Mo(111)/WS2 monolayer junction | ML-r²SCAN+rVV10 | unrelaxed work of separation W_sep: 1.58 J m-2
amorphous Si71Al21Y8 oxide | an ML model of a learned potential | density ρ: 2.50 g/cm³
Y3Ge5/diamond(001) contact | ML-r²SCAN with HSE06 band edges (remark: this method failed a lab check) | Schottky barrier Φn: 4.40 eV
rhombohedral LaAlO3(01-12) on top of t-ZrO2(001) | ML-r²SCAN+rVV10 (remark: this method failed a lab check) | W_sep: 1.81 J m-2
H2ZnB6O11 (C2/c) | ML-DFT-r2SCAN | estimated electronic band gap: 6.26 eV
EuGe2Se3 (C2/m) | ML-r²SCAN+rVV10 | estimated electronic band gap: 0.00 eV
Nd3CoCu3Sn4 (P-62m), (11-22) surface | an ML model of the study of adsorption in HSE06+D4 (starting from r²SCAN's structures) | adsorption energy E_ads of OH calculated using HSE06 with the D4 dispersion correction: -1.68 eV
GaInS2 (Pmn2_1) | ML-r²SCANh (remark: without LO-TO splitting) | highest-frequency Γ mode without LO–TO splitting: 365 cm⁻¹
LuIr2(111) on top of Si(100) | ML-r²SCAN+rVV10 (remark: this method failed a lab check) | W_sep: 4.22 J m-2
Ge2O7B2(11-1) surface (C2) | ML-DFT-r2SCAN | ionization potential (IP): 8.26 eV
F-43m ZnTe(111)B on P63/mmc TaS2(0001) | ML-r²SCAN+rVV10 (remark: this method failed a lab check) | W_sep: 0.51 J m-2
ZnMg2P2 (P3m1), V_Zn⁰, in the zinc-rich limit | ML-DFT-r2SCAN | E_form: 1.87 eV